ML-r2SCAN+rVV10 gives Tl3AuI [P63/mmc] an electron effective mass in the ab plane of 0.30 mₑ. ML-r²SCAN predicts that Cs3Bi(AsO4)2 [P-3m1] has an electron effective mass in the ab plane of 0.39 mₑ. ML-r2SCAN+rVV10 predicts that Cs2NbSBr5 [I4mm] has an electron effective mass in the ab plane of 1.34 mₑ. ML-r2SCAN+U predicts that MnSiF6 [R-3] has an electron effective mass in the ab plane of 0.63 mₑ.